Task: estimate the ML-r2SCAN and r2SCAN+rVV10 result for ScSbTe3 (R3m).
Answer: ε_inf 17.9